Estimates from a network trained on simulations (not first-principles results).

Ba₂MgZrSe₅ [Cmc2₁, orthorhombic]
functional: ML-r²SCAN+rVV10
universal anisotropy factor AU: 0.7

Ni2CoMn3(VO4)6 [P1]
functional: ML-r²SCAN+U
universal anisotropy factor AU: 0.3

ScB₃C₃ [R3̄c, rhombohedral]
functional: ML-r2SCAN
universal anisotropy factor AU: 2.1

Ta₆PtC [Cmcm, orthorhombic]
functional: ML-r2SCAN
universal anisotropy factor AU: 0.27

Sr₂ScZn₄Ga₃ [P4̄m2, tetragonal]
functional: ML-r2SCAN
universal anisotropy factor AU: 0.28

ScV₂In₄ [I4/mmm, tetragonal]
functional: ML-r2SCAN
universal anisotropy factor AU: 0.4

Li₂Ti(IO₃)₆ [R3̄, rhombohedral]
functional: ML-r2SCAN
universal anisotropy factor AU: 0.5

Dy₂Se₂S [Cmcm, orthorhombic]
functional: ML-r2SCAN
universal anisotropy factor AU: 0.4